ML-r2SCAN with HSE06 band edges predicts that Rh2Sb on H-terminated diamond(111) (remark: this method failed a lab check) has an electron Schottky barrier of 4.83 eV.
ML-r2SCAN with HSE06 band edges predicts that V2C on AlGaN2(000-1) (remark: this method failed a lab check) has an electron Schottky barrier of 1.55 eV.
ML-r2SCAN with HSE06 band edges gives AlN(000-1) with an Y3Si5 overlayer (remark: this method failed a lab check) an electron Schottky barrier of 2.04 eV.
ML-r2SCAN with HSE06 band edges predicts that c-BN(110) with a Hf2Au overlayer (remark: this method failed a lab check) has an electron Schottky barrier of 3.17 eV.
ML-r2SCAN with HSE06 band edges gives AlGaN2(10-10) with an AuSn overlayer (remark: this method failed a lab check) an electron Schottky barrier of 1.88 eV.
ML-r2SCAN with HSE06 band edges gives SiGe(110) with an ErGa3 overlayer (remark: this method failed a lab check; 4f levels left out) an electron Schottky barrier of 0.67 eV.
ML-r2SCAN with HSE06 band edges gives InAlP2(001) with a LaTe overlayer (remark: this method failed a lab check) an electron Schottky barrier of 1.02 eV.
ML-r2SCAN with HSE06 band edges gives IrGa on Ga2AsSb(001) (remark: this method failed a lab check) an electron Schottky barrier of 0.12 eV.
ML-r2SCAN with HSE06 band edges predicts that LaRh3 on BAs(001) (remark: this method failed a lab check) has an electron Schottky barrier of 1.36 eV.
ML-r2SCAN with HSE06 band edges gives Be2Fe on Ge(110) (remark: this method failed a lab check) an electron Schottky barrier of 0.43 eV.
ML-r2SCAN with HSE06 band edges predicts that Ge(001) with a Ti3Pd5 overlayer (remark: this method failed a lab check) has an electron Schottky barrier of 0.54 eV.
ML-r2SCAN with HSE06 band edges predicts that SiGe(001) with a CuAl overlayer (remark: this method failed a lab check) has an electron Schottky barrier of 0.67 eV.
ML-r2SCAN with HSE06 band edges predicts that 3C-SiC(110) with a Ni2In3 overlayer (remark: this method failed a lab check) has an electron Schottky barrier of 0.71 eV.
ML-r2SCAN with HSE06 band edges predicts that GaN(000-1) with a TiCo2 overlayer (remark: this method failed a lab check) has an electron Schottky barrier of 0.74 eV.
ML-r2SCAN with HSE06 band edges gives ZnO(0001) with a MgEr overlayer (remark: this method failed a lab check; 4f levels left out) an electron Schottky barrier of -0.07 eV.
ML-r2SCAN with HSE06 band edges predicts that Ge(001) with an YSb overlayer (remark: this method failed a lab check) has an electron Schottky barrier of 0.35 eV.